Estimates, from a fitted model

For each compound: ML-estimated band gap [electronvolts]; ML-estimated Debye characteristic temperature [K]; ML-estimated room-temperature thermal conductivity [W/(m K)]; ML-estimated atomic volume [Å³]; ML-estimated bulk modulus [GPa]
CsCdBr2.85F0.15, 4.04 150 0.49 33.5 23
Cs2TlNbSe4 (Fddd, #70), 2.18 110 0.48 36.3 16
Cs2GdGaGe4O12, 4.78 350 1.8 16.47 71
Nb1.8Ta0.2O5, 3.46 440 2.1 13.96 140
Nb2Sn2Te7, 0.30 180 0.9 28.7 40
Cs2GeAs2, 1.30 140 1.0 36.5 17
Zn1.36Cd1.64P2, 0.95 260 2.2 20.5 68
K3Nb2DyS11, 2.00 230 1.0 25.3 23
BaGa2Ge0.05Si0.95S6, 3.69 290 0.9 22.8 44
CCl0.32Br3.68 (C2/c), 3.70 130 1.0 30.5 9
Cd0.3Ca0.7Cl2, 6.33 220 1.5 26.9 23
FeO7Si2Y, 2.83 590 5.1 11.49 140
Tb2VCoO6, 1.03 420 2.1 11.42 170
Ba2GdAlSe5, 2.57 210 0.75 28.9 44
Rb0.21Na0.79InS2, 2.86 260 1.5 23.0 40
Sm3Ga4.9Al0.1O12, 4.73 520 5.8 11.99 170
Ga2SiGeS6, 2.83 270 1.6 22.1 34
CaSnF4, 4.77 280 1.3 15.23 36
Ce0.06La0.94H2.9 (Fm-3m), 1.73 380 3.6 11.46 66
Ca2Gd6Mg2B4O19, 6.17 480 2.6 11.59 140
Pr4Ge3Se6O6, 2.42 260 1.4 20.3 67
NaLa0.05Ce0.95S3, 2.11 260 1.3 24.1 43
Cs3K2Ca4CoBr15, 3.57 150 0.61 34.8 16
In1.97Ag0.03Se2.95, 1.63 180 1.4 28.3 31